Estimates for ideal, clean interfaces

formula  theory  remark  result
Ce(111) on Ga2O3(0001) (corundum structure)  ML-predicted r²SCAN+rVV10  this method failed a lab check: a work of adhesion's change between two substrates  interface separation energy 2.5 J/m2
rhombohedral KLaO$_2$(0001)/hexagonal MoS$_2$(0001) interface  ML-predicted r²SCAN+rVV10  -  work of separation per unit area 0.3 J/m2
C15 NdMg$_2$(100)/cubic LaRu$_2$(100) interface  ML-predicted r²SCAN+rVV10  -  work of separation per unit area 2.9 J/m2
delafossite PtCoO$_2$(11$\bar{2}$0)/hexagonal GaN(10$\bar{1}$0) interface  ML-predicted r²SCAN+rVV10  this method failed a lab check: work of separation  work of separation per unit area 2.1 J/m2
Pt(111) bonded to fluorite-type CeO$_2$(110)  ML-predicted r²SCAN+rVV10  this method failed a lab check: a work of adhesion's change between two substrates  interface separation energy 1.3 J/m2
CuPd(110) bonded to rock salt-type TaC(001)  ML-predicted r²SCAN+rVV10  this method has passed no lab check, and failed one on pairs that react  interface separation energy 2.8 J/m2
Pnma IrGe(011) on P63/mmc InSe(0001)  ML-predicted r²SCAN+rVV10  this method failed a lab check: work of separation  work of separation per unit area 0.5 J/m2
Cu(111) bonded to andalusite-type Al$_2$SiO$_5$(101)  ML-predicted r²SCAN+rVV10  this method failed a lab check: a work of adhesion's change between two substrates  interface separation energy 0.9 J/m2
Pm-3m LuMg(100) on P63/mmc Dy(10-11)  ML-predicted r²SCAN+rVV10  -  work of separation per unit area 2.1 J/m2
TiO$_2$(112) (I4$_1$/amd)/M'-GdTaO$_4$(001) interface  ML-predicted r²SCAN+rVV10  -  work of separation per unit area 2 J/m2
Fd-3m Ge(111) on Cmcm AgCuS(100)  ML-predicted r²SCAN+rVV10  -  work of separation per unit area 1.3 J/m2
cubic TaN(100)/orthorhombic SrSn(111) interface  ML-predicted r²SCAN+rVV10  -  work of separation per unit area 1.1 J/m2
Ru(0001) on Re-ended ReB2(0001) (rhenium diboride structure)  ML-predicted r²SCAN+rVV10  this method has passed no lab check, and failed one on pairs that react  interface separation energy 5.6 J/m2
C2/m AlNbO4(110) on Fm-3m K2S(110)  ML-predicted r²SCAN+rVV10  -  work of separation per unit area 0.8 J/m2
β-W(110)/orthorhombic Cu$_2$SnTe$_3$(010) interface  ML-predicted r²SCAN+rVV10  -  work of separation per unit area 2.5 J/m2
delafossite PtCoO$_2$(01$\bar{1}$2)/hexagonal LiPd(10$\bar{1}$0) interface  ML-predicted r²SCAN+rVV10  -  work of separation per unit area 2.6 J/m2
hexagonal Ni$_3$N(0001)/tetragonal LaOF(100) interface  ML-predicted r²SCAN+rVV10  this method failed a lab check: work of separation  work of separation per unit area 1.1 J/m2
tetragonal Nb$_5$Ge$_3$(101)/MAX-phase V$_2$GaC(0001) interface  ML-predicted r²SCAN+rVV10  -  work of separation per unit area 4.7 J/m2
Ir(001) bonded to CoO-terminated delafossite-type PtCoO$_2$(01$\bar{1}$1)  ML-predicted r²SCAN+rVV10  this method has passed no lab check, and failed one on pairs that react  interface separation energy 3.1 J/m2
rhombohedral RbTmS$_2$(0001)/hexagonal Si$_3$N$_4$(0001) interface  ML-predicted r²SCAN+rVV10  -  work of separation per unit area 0.7 J/m2
orthorhombic Ni$_3$B(010)/rock-salt TbAs(100) interface  ML-predicted r²SCAN+rVV10  -  work of separation per unit area 2.9 J/m2
Imm2 Cu2SnTe3(010) on P-3m1 Ge2Sb2Te5(0001)  ML-predicted r²SCAN+rVV10  this method failed a lab check: work of separation  work of separation per unit area 0.2 J/m2
cubic Pd$_{13}$Te$_3$(100)/cubic CsHgF$_3$(100) interface  ML-predicted r²SCAN+rVV10  this method failed a lab check: work of separation  work of separation per unit area 1.2 J/m2
R-3 TiNb3O6(10-11) on R-3m CuInO2(11-20)  ML-predicted r²SCAN+rVV10  -  work of separation per unit area 1.3 J/m2